Rough figures, taken from calculations and perturbed at random

| formula | case | functional | remark | transition level above valence band (+3/+2) [eV] |
|---|---|---|---|---|
| hexagonal La2O3 | N replacing O adjacent to F replacing O | approximate hybrid DFT (HSE06) | F_O–N_O(+3) has rearranged away from the named sites; the host may rearrange around F_O–N_O(+3); F_O–N_O(+2) has rearranged away from the named sites; the host may rearrange around F_O–N_O(+2) | 1.46 |